Machine-learning estimates, not calculations

Calculations on the Ga_Si-N_i complex in 4H-SiC with estimated HSE06 yield a binding energy of the -1 complex of 0.07 eV.

With surrogate HSE06, we obtain for the first-neighbour pair formed by the Te-on-C substitution and La substituting for C in cubic diamond (C) (remark: shallow levels aren't counted) a depth of the +2/+1 level below the CBM of 4.33 eV.

With ML-predicted HSE06, we obtain for Al replacing a La atom paired with Ti substituting for La in A-La2O3 a neutral-state association energy of 0.15 eV.

With ML-estimated r2SCAN, we obtain for Sb migration by the vacancy mechanism in Si (space group Fd-3m) (diamond-cubic, on Si's site, paired with a vacancy of Si, charge +2) a migration barrier of 1.59 eV.